ML-DFT-r2SCAN gives the (113) surface of Ta2Zn3Al3 (Pmmm) an E_vac − EF of 4.58 eV.
ML-DFT-r2SCAN predicts that the interface between crystalline AlRu and amorphous Al2O3, interfacial oxygen 7 nm⁻² (remark: a learned potential made the glass; this method failed a lab check) has an EWF of 4.60 eV.
ML-DFT-r2SCAN predicts that a neutral vacant As site (Va_As) in BeSiAs2 (I-42d) (under arsenic-rich conditions) has a ΔEf of 3.58 eV.
ML-DFT-r2SCAN predicts that NaGaSi2O6 (Pbcn) (calculated at 300 K) has a κ_lat without phonon-isotope scattering of 5.2 W/(m K).
ML-HSE06+SOC predicts that Zn0.25Cd0.75Se0.3125Te0.6875/Cd0.625Mg0.375Se0.0625Te0.9375 on CdTe(001) (remark: this method failed a lab check) has an electron barrier from Zn0.25Cd0.75Se0.3125Te0.6875 into Cd0.625Mg0.375Se0.0625Te0.9375 of 0.49 eV.
ML-r2SCAN+rVV10 predicts that the β-SbBr3 (101) surface has a valence band maximum below the vacuum level of 7.11 eV.
ML-r2SCAN with HSE06's shift gives amorphous 50.4In2O3-34.6SiO2-15ZrO2 (mol%) (remark: a learned potential made the glass; this method failed a lab check) an estimated optical band gap (Tauc) of 3.13 eV.
ML-r2SCAN with hybrid band edges predicts that the amorphous Nb2Hf2O9/GaN interface (remark: a learned potential made the glass; this method failed a lab check) has a ΔEc (barrier for electrons) of 1.05 eV.
ML-r2SCAN+rVV10 predicts that ReCd7Al16Ge8As32 (I-42m) has a bulk modulus K of 72 GPa.
ML-DFT-r2SCAN predicts that NbNi3/ZnO(000-1) has a specific interfacial energy of 0.56 J/m^2.
ML-DFT-HSE06 predicts that Bi3Se2 (R-3m) has an estimated energy band gap of 0.00 eV.
ML-r2SCAN+U predicts that Dy2CoAlO6 (P21/c) has a hole effective mass of 5.1 m0.